Estimates, from a fitted model

# ML-estimated volume per atom [Å³]; ML-estimated enthalpy of formation from the elements [eV per atom]
SrMgSi = 25.4 -0.45
CeMg12Zn2Os4 = 19.16 -0.13
C₆H₃I₂O = 16.11 0.03
NiMoO₃ = 10.19 -1.69
NiH4GdAsO4 = 10.54 -1.51
PrAu3F7 = 16.79 -1.98
Cs2TiSi3H2O10 = 14.28 -2.68
KNaO = 17.13 -1.36
CrMo₂Pb₂S₂O₁₃ = 14.17 -1.71
Sr4.95Ba0.05S4Se = 28.0 -2.43
KV2Bi3O10 = 15.41 -1.93
CsTaBeO₄ = 16.01 -2.92
Ba₃ZrSi₂O₉ = 15.26 -3.49
RbCuN₃O₆ = 13.96 -0.57
SnH6Ag2Al6P4 = 16.09 -0.30
C₄H₄FeBr₄O₂S = 18.06 -0.41
Dy₃Se₂NO = 20.6 -2.55
Li₃Ca₀.₇Sr₀.₃MnN₃ = 11.23 -0.76
cesium trichlorotitanate(III) (P6₃/mmc, no. 194) = 27.8 -2.08
Ba₂HoFe₂ClO₆ = 15.88 -2.74
H₆ZnC₂Cl₈O₃ (P2₁/c, no. 14) = 16.83 -0.90
Na₄Mn₂Si₂Cl₂O₇ = 14.77 -2.48
Ba₂YGaS₅ = 25.8 -2.05
K₂CdTiO₄ = 16.75 -2.33